Predictions of a model fitted to DFT for materials that may not exist (not first-principles results):

Ta(110)/MgSiAs2(001) interface by ML-r2SCAN+rVV10 (remark: this method failed a lab check) => work of separation 3.08 J/m²
Fm-3m Na2S(110) on P-62m Pd2Si(11-21) by ML-r2SCAN+rVV10 (remark: this method failed a lab check) => work of separation 1.09 J/m²
Ni3Ge(100)/AlO2H(100) interface by ML-r2SCAN+rVV10 (remark: this method failed a lab check) => work of separation 0.81 J/m²
Fm-3m Al(100) on P4/mmm MnIr(110) by ML-r2SCAN+rVV10 (remark: this method failed a lab check) => work of separation 4.56 J/m²
MgCu2(110)/Th3Sb4(110) interface by ML-r2SCAN+rVV10 (remark: this method failed a lab check) => work of separation 2.05 J/m²
HfMo2(111)/SrRuO3(010) interface by ML-r2SCAN+rVV10 (remark: this method failed a lab check) => work of separation 6.03 J/m²
CaPdF6(01-12)/trigonal SiO2(10-11) interface, fit 2 by ML-r2SCAN+rVV10 (remark: this method failed a lab check) => work of separation 1.90 J/m²
La2Pd2O5(100)/BaTe(100) interface by ML-r2SCAN+rVV10 (remark: this method failed a lab check) => work of separation 0.88 J/m²